Machine-learning estimates for real and hypothetical materials (not first-principles results).

With ML-r2SCAN shifted to the HSE06 gap, we obtain for YAgS2 (P3m1) an E_onset (direct absorption, α = 1/μm) of 3.39 eV. With ML-r2SCAN+rVV10 shifted to the HSE06 gap, we obtain for C9H23N3Si (#2) an E_onset (direct absorption, α = 1/μm) of 5.76 eV. With ML-r2SCAN shifted to the HSE06 gap, we obtain for Cs2KScF6 (Fm-3m) an E_onset (direct absorption, α = 1/μm) of 9.29 eV. With ML-r2SCAN shifted to the HSE06 gap, we obtain for BeTl2F4 (#62) an E_onset (direct absorption, α = 1/μm) of 5.48 eV. Calculations on NiBaSrO3 (#12) with ML-r2SCAN shifted to the HSE06 gap yield an E_onset (direct absorption, α = 1/μm) of 3.36 eV. Calculations on TiLiK2Cl6 (#2) with ML-r2SCAN+U+rVV10 shifted to the HSE06 gap yield an E_onset (direct absorption, α = 1/μm) of 3.25 eV. Calculations on C30H22N4O8 (P-1) with ML-r2SCAN+rVV10 shifted to the HSE06 gap yield an E_onset (direct absorption, α = 1/μm) of 3.17 eV. Calculations on V2HfO6 (#8) with ML-r2SCAN+U shifted to the HSE06 gap yield an E_onset (direct absorption, α = 1/μm) of 2.87 eV. With ML-r2SCAN+rVV10 shifted to the HSE06 gap, we obtain for S2F4 (#14) an E_onset (direct absorption, α = 1/μm) of 4.32 eV. With ML-r2SCAN+U shifted to the HSE06 gap, we obtain for ordered Tl2Zn0.25Hg0.75Cl5 (#10) an E_onset (direct absorption, α = 1/μm) of 3.63 eV. With ML-r2SCAN+rVV10 shifted to the HSE06 gap, we obtain for FrRbThCl6 (P-31c) an E_onset (direct absorption, α = 1/μm) of 6.68 eV. Calculations on RbCuScCl6 (C2) with ML-r2SCAN+U+rVV10 shifted to the HSE06 gap yield an E_onset (direct absorption, α = 1/μm) of 3.02 eV.